crystal & symmetry & case & method & remark & result \\
\hline
Ag(111) on B-ended AlB2(0001) (aluminium diboride structure) & - & - & ML-r2SCAN+rVV10 & this method failed a lab check & work of separation 2.24 J/m^2 \\
amorphous Al35Se65 & - & - & ML-r2SCAN+rVV10 & a learned potential made the glass & density ρ 3.88 g/cm³ \\
MgAlAsO4 & P4122 & - & ML-r2SCAN meta-GGA & - & elastic shear modulus 73 GPa \\
orthorhombic TlAgS2 & Pna2_1 & Ag–Tl antisite pair, charge: 0 & ML-r2SCAN meta-GGA & - & site-exchange energy for two neighboring atoms 0.59 eV \\
rhombohedral Mn3MgO7 & R-3 & (10-14) face, from the bulk band edges & ML-r2SCAN+U & - & valence band maximum below the vacuum level 7.73 eV \\
YMn6V3As10 & F-43m & (110) surface & ML-r2SCAN meta-GGA & - & WF 4.59 eV \\
tetragonal VY15 & I4_1/a & - & ML-r2SCAN meta-GGA & - & formation energy 0.10 eV atom⁻¹ \\
Hf5In3 & P63/mcm & Hf migration by the interstitial mechanism, path: the easiest & ML-r2SCAN on a learned potential's paths & - & activation barrier for hopping 0.62 eV \\